Surrogate-model predictions for real and hypothetical materials

Q: What does an ML model of a dielectric-dependent hybrid+SOC give for the β-Al0.75In0.5Ga0.75O3/β-(AlxGa1−x)2O3 (x = 0.25) interface on a (010) β-Al1.25In0.5Ga0.25O3 substrate (remark: this method failed a lab check)?
A: The electron barrier from the first layer into the second is 0.49 eV.

Q: What does an ML model of a dielectric-dependent hybrid+SOC give for β-Al0.5In0.5GaO3/β-In0.25Ga1.75O3 on β-Al0.75In0.5Ga0.75O3(001) (remark: this method failed a lab check)?
A: The electron barrier from the first layer into the second is -0.16 eV.

Task: estimate the ML model of a dielectric-dependent hybrid+SOC result for CaHf0.5Ti0.5O3/La0.5Bi0.5Sc0.5Lu0.5O3 on SrZrO3(001) (remark: this method failed a lab check).
Answer: electron barrier from the first layer into the second 0.24 eV

Q: What does an ML model of a dielectric-dependent hybrid+SOC give for the β-(AlxGa1−x)2O3 (x = 0.625)/β-Ga2O3 interface on a (001) β-Al1.25In0.5Ga0.25O3 substrate (remark: this method failed a lab check)?
A: The electron barrier from the first layer into the second is -1.10 eV.

Task: estimate the ML model of a dielectric-dependent hybrid+SOC result for the BaHfxGe1−xO3 (x = 0.75)/SrxPb1−xZrO3 (x = 0.5) interface on a (001) KTaO3 substrate (remark: this method failed a lab check).
Answer: electron barrier from the first layer into the second -0.65 eV

Q: What does an ML model of a dielectric-dependent hybrid+SOC give for the β-(AlxGa1−x)2O3 (x = 0.25)/β-AlxIn1−xGaO3 (x = 0.75) interface on a (010) β-Al0.25Ga1.75O3 substrate (remark: this method failed a lab check)?
A: The electron barrier from the first layer into the second is 0.02 eV.

Task: estimate the ML model of a dielectric-dependent hybrid+SOC result for the β-Al1.5In0.25Ga0.25O3/β-(AlxGa1−x)2O3 (x = 0.375) interface on a (001) β-Al1.25Ga0.75O3 substrate (remark: this method failed a lab check).
Answer: electron barrier from the first layer into the second -0.17 eV

Q: What does an ML model of a dielectric-dependent hybrid+SOC give for the AgNbO3/SrZrxHf1−xO3 (x = 0.5) interface on a (001) KNbO3 substrate (remark: this method failed a lab check)?
A: The electron barrier from the first layer into the second is 2.66 eV.

Q: What does an ML model of a dielectric-dependent hybrid+SOC give for La0.5Bi0.5InO3/Ba0.5Sr0.5Hf0.25Ti0.75O3 on LaLuO3(001) (remark: this method failed a lab check)?
A: The electron barrier from the first layer into the second is -1.06 eV.

Task: estimate the ML model of a dielectric-dependent hybrid+SOC result for KTa0.25Nb0.75O3/CaSnO3 on KNbO3(001) (remark: this method failed a lab check).
Answer: electron barrier from the first layer into the second 1.04 eV

Q: What does an ML model of a dielectric-dependent hybrid+SOC give for the PbZrxTi1−xO3 (x = 0.5)/SrHfxSn1−xO3 (x = 0.25) interface on a (001) LaScO3 substrate (remark: this method failed a lab check)?
A: The electron barrier from the first layer into the second is 0.66 eV.

Task: estimate the ML model of a dielectric-dependent hybrid+SOC result for the β-AlGaO3/β-Ga2O3 interface on a (−201) β-Al1.5Ga0.5O3 substrate (remark: this method failed a lab check).
Answer: electron barrier from the first layer into the second -0.94 eV

Q: What does an ML model of a dielectric-dependent hybrid+SOC give for the KNbO3/Sr0.5Pb0.5Sn0.75Ge0.25O3 interface on a (001) SrTiO3 substrate (remark: this method failed a lab check)?
A: The electron barrier from the first layer into the second is 0.73 eV.

Task: estimate the ML model of a dielectric-dependent hybrid+SOC result for the CaSnO3/SrSnO3 interface on a (001) Ba0.5Sr0.5TiO3 substrate (remark: this method failed a lab check).
Answer: electron barrier from the first layer into the second -0.35 eV

Q: What does an ML model of a dielectric-dependent hybrid+SOC give for the β-(AlxIn1−x)2O3 (x = 0.75)/β-(AlxGa1−x)2O3 (x = 0.25) interface on a (010) β-In0.5Ga1.5O3 substrate (remark: this method failed a lab check)?
A: The electron barrier from the first layer into the second is -0.44 eV.

Q: What does an ML model of a dielectric-dependent hybrid+SOC give for NaTaO3/CaHfO3 on SrTiO3(001) (remark: this method failed a lab check)?
A: The electron barrier from the first layer into the second is 2.32 eV.

Task: estimate the ML model of a dielectric-dependent hybrid+SOC result for the CaxPb1−xSnO3 (x = 0.5)/SrxCa1−xSnO3 (x = 0.5) interface on a (001) SrTiO3 substrate (remark: this method failed a lab check).
Answer: electron barrier from the first layer into the second -0.13 eV

Task: estimate the ML model of a dielectric-dependent hybrid+SOC result for PbSnO3/Ca0.5Pb0.5SnO3 on LaInO3(001) (remark: this method failed a lab check).
Answer: electron barrier from the first layer into the second 0.26 eV

Task: estimate the ML model of a dielectric-dependent hybrid+SOC result for β-Al1.5Ga0.5O3/β-Al1.25Ga0.75O3 on β-Al1.5In0.25Ga0.25O3(010) (remark: this method failed a lab check).
Answer: electron barrier from the first layer into the second -0.18 eV

Q: What does an ML model of a dielectric-dependent hybrid+SOC give for β-Al0.25In0.5Ga1.25O3/β-Al1.5Ga0.5O3 on β-Ga2O3(010) (remark: this method failed a lab check)?
A: The electron barrier from the first layer into the second is 1.77 eV.

Task: estimate the ML model of a dielectric-dependent hybrid+SOC result for the SrZrxSn1−xO3 (x = 0.75)/SrTiO3 interface on a (001) SrTiO3 substrate (remark: this method failed a lab check).
Answer: electron barrier from the first layer into the second -2.14 eV

Q: What does an ML model of a dielectric-dependent hybrid+SOC give for the PbTiO3/CaHfxTi1−xO3 (x = 0.25) interface on a (001) Ba0.5Pb0.5TiO3 substrate (remark: this method failed a lab check)?
A: The electron barrier from the first layer into the second is 0.35 eV.

Task: estimate the ML model of a dielectric-dependent hybrid+SOC result for the Ba0.5Sr0.5Hf0.75Ti0.25O3/BaxPb1−xZrO3 (x = 0.5) interface on a (001) Ba0.5Pb0.5SnO3 substrate (remark: this method failed a lab check).
Answer: electron barrier from the first layer into the second 0.47 eV

Task: estimate the ML model of a dielectric-dependent hybrid+SOC result for NaNbO3/CaZr0.75Ti0.25O3 on LaAl0.5Sc0.5O3(001) (remark: this method failed a lab check).
Answer: electron barrier from the first layer into the second 1.34 eV

Q: What does an ML model of a dielectric-dependent hybrid+SOC give for the PbZrxSn1−xO3 (x = 0.5)/KxNa1−xTaO3 (x = 0.5) interface on a (001) LaAlO3 substrate (remark: this method failed a lab check)?
A: The electron barrier from the first layer into the second is -0.18 eV.

Q: What does an ML model of a dielectric-dependent hybrid+SOC give for the SrGeO3/PbTiO3 interface on a (001) NdGaO3 substrate (remark: this method failed a lab check)?
A: The electron barrier from the first layer into the second is 1.19 eV.

Q: What does an ML model of a dielectric-dependent hybrid+SOC give for SrHfO3/Sr0.5Pb0.5HfO3 on Ca0.5Pb0.5TiO3(001) (remark: this method failed a lab check)?
A: The electron barrier from the first layer into the second is -1.13 eV.

Q: What does an ML model of a dielectric-dependent hybrid+SOC give for the YGaxLu1−xO3 (x = 0.25)/PbSnO3 interface on a (001) SrGeO3 substrate (remark: this method failed a lab check)?
A: The electron barrier from the first layer into the second is -2.67 eV.

Task: estimate the ML model of a dielectric-dependent hybrid+SOC result for the β-Al0.75In0.5Ga0.75O3/β-Al1.5In0.25Ga0.25O3 interface on a (001) β-In0.5Ga1.5O3 substrate (remark: this method failed a lab check).
Answer: electron barrier from the first layer into the second 0.65 eV

Task: estimate the ML model of a dielectric-dependent hybrid+SOC result for the β-(AlxGa1−x)2O3 (x = 0.75)/β-AlGaO3 interface on a (001) β-Al0.25Ga1.75O3 substrate (remark: this method failed a lab check).
Answer: electron barrier from the first layer into the second -0.39 eV

Q: What does an ML model of a dielectric-dependent hybrid+SOC give for the BaxSr1−xTiO3 (x = 0.5)/SrSnO3 interface on a (001) AgNbO3 substrate (remark: this method failed a lab check)?
A: The electron barrier from the first layer into the second is 0.30 eV.

Q: What does an ML model of a dielectric-dependent hybrid+SOC give for the PbTiO3/SrZrxSn1−xO3 (x = 0.5) interface on a (001) Sr0.5Ca0.5ZrO3 substrate (remark: this method failed a lab check)?
A: The electron barrier from the first layer into the second is 2.76 eV.